ML-DFT-HSE06 predicts that As$_{4}$O$_{18}$Pb$_{3}$Sb$_{2}$Sr$_{6}$ in P$\bar{1}$ has an estimated E$_{gap}$ of 3.57 eV. ML-DFT-HSE06 gives GaScTe$_{2}$ in R$\bar{3}$m an estimated E$_{gap}$ of 0.04 eV. an ML model of an optimally tuned hybrid with spin-orbit coupling gives LuO$_{3}$Sc in Pnma an estimated E$_{gap}$ of 7.25 eV. ML-DFT-HSE06 gives AsBa$_{6}$S$_{4}$ in Cmcm an estimated E$_{gap}$ of 0.00 eV.